Output of a DFT surrogate for possibly hypothetical materials (not simulated directly).

When IrCaBN (P4/nmm, No. 129) is calculated with ML-DFT (r2SCAN), the mean linear CTE at 300 K is 8.5 ppm/K.

We ran ML-r2SCAN, quasi-harmonic to first order on Cd₃CuO₄ (I4̄2m, No. 121) and found that its average linear CTE at 300 K (r2SCAN) is 4.5 ppm/K.

We ran ML-r2SCAN, quasi-harmonic to first order on Ti6Zn5 (Ibam) and found that its average linear CTE at 300 K (r2SCAN) is 10.8 ppm/K.

When BeIrFe₂ (P4₂/mmc, No. 131) is calculated with ML-DFT (r2SCAN), the mean linear CTE at 300 K is 8.7 ppm/K.

We ran ML-r2SCAN, quasi-harmonic to first order on PtSr₂C₂ (P3̄m1, No. 164) and found that its average linear CTE at 300 K (r2SCAN) is 10.2 ppm/K.

When Bi₆Ni₂ZrHfS₁₅ (P312, No. 149) is calculated with ML-r2SCAN+rVV10, quasi-harmonic to first order, the average linear CTE at 300 K (r2SCAN) is 11.5 ppm/K.

When Ba₅B₄As₆Rh₁₀ (Ia3̄d, No. 230) is calculated with ML-r2SCAN+rVV10, quasi-harmonic to first order, the average linear CTE at 300 K (r2SCAN) is 11.2 ppm/K.

When Li₁₁RbP₄ (Pm3̄m, No. 221) is calculated with ML-r2SCAN+rVV10, quasi-harmonic to first order, the average linear CTE at 300 K (r2SCAN) is 31.8 ppm/K.

We ran ML-r2SCAN, quasi-harmonic to first order on Pt₄Mn (I4/m, No. 87) and found that its average linear CTE at 300 K (r2SCAN) is 10.0 ppm/K.

When WRh₂O₆ (P321, No. 150) is calculated with ML-r2SCAN, quasi-harmonic to first order, the average linear CTE at 300 K (r2SCAN) is 4.7 ppm/K.

We ran ML-DFT (r2SCAN) on TaZn2NiSn2Pt12 (Cmmm) and found that its mean linear CTE at 300 K is 10.0 ppm/K.

When Cd₂ZnLu₄Se₈S (Cmc2₁, No. 36) is calculated with ML-r2SCAN+rVV10, the mean linear CTE at 300 K is 7.3 ppm/K.

When Pt₃Cs₂O₈ (C2/m, No. 12) is calculated with ML-DFT (r2SCAN), the mean linear CTE at 300 K is 8.8 ppm/K.

When NiCaCs₂F₆ (Fm3̄m, No. 225) is calculated with ML-r2SCAN, quasi-harmonic to first order, the average linear CTE at 300 K (r2SCAN) is 20.4 ppm/K.

We ran ML-DFT (r2SCAN) on Ru₂TiSc₈ (I4/mmm, No. 139) and found that its mean linear CTE at 300 K is 9.6 ppm/K.

We ran ML-DFT (r2SCAN) on hexagonal perovskite Nb₄Ba₅O₁₅ and found that its mean linear CTE at 300 K is 12.9 ppm/K.